Learned estimates of DFT results (not calculations)

crystal  method  remark  εs
Hf-Sc-La-O glass (cation ratio Hf:Sc:La = 47:31:22)  ML-r2SCAN meta-GGA  a learned potential made the glass  21.1
Al-Si-Mg-O glass (cation ratio Al:Si:Mg = 71:17:12)  ML-r2SCAN meta-GGA  a learned potential made the glass  7.8
amorphous Ge36Si21Se40S3  ML-r2SCAN meta-GGA  a learned potential made the glass  13.7
IGTO glass (Ga:In:Sn = 39:36:25)  ML-r2SCAN meta-GGA  a learned potential made the glass  14.2